# Properties predicted by machine learning for known or invented materials (not simulated directly)

When ordered Sn0.75Ge0.25Ir (space group F-43m) is calculated with ML-r2SCAN+rVV10, the estimated band gap is 0.00 eV. When Ag2Sc2PdO6 (space group Pmmn) is calculated with ML-r²SCAN, the me* is 1.36 m0. We ran ML-r²SCAN on BiAuP2Se6 (space group R3) and found that its estimated band gap is 1.29 eV. We ran ML-r2SCAN+rVV10 with HSE06 band edges on orthorhombic Ag2BaSnS4(010) with a cubic ZnS(111)A overlayer and found that its barrier height for holes going from the film to the substrate is -1.58 eV. When Ho4GaC3 (space group P63/mmc) is calculated with ML-r²SCAN, the ΔEf is -0.55 eV/atom. We ran ML-r²SCAN on amorphous N69Y31 oxide (remark: a learned potential made the glass) and found that its dielectric constant κ (static) is 9.6. When the (010) surface of C3H6MnN4O4 (space group Pca21) is calculated with ML-r2SCAN+rVV10, the valence band maximum below the vacuum level is 4.92 eV. We ran ML-r²SCAN on KNaPtO3 (space group I-43m) and found that its me* is 3.8 m0. We ran ML-r²SCAN on the (100) surface of YWAl5 (space group P21/c) and found that its surface formation energy is 1.39 J/m². We ran ML-r2SCAN+rVV10 with HSE06 band edges on triclinic Bi4O7(010) with an orthorhombic K2PtS2(011) overlayer and found that its barrier height for holes going from the film to the substrate is 1.11 eV. When Sc7As3Se (space group R-3) is calculated with ML-rev-vdW-DF2, the estimated band gap is 0.00 eV. We ran ML-r²SCAN on Y0.53In0.21Ga0.15Al0.11O1.5 glass (remark: a learned potential made the glass) and found that its dielectric constant κ (static) is 16.1.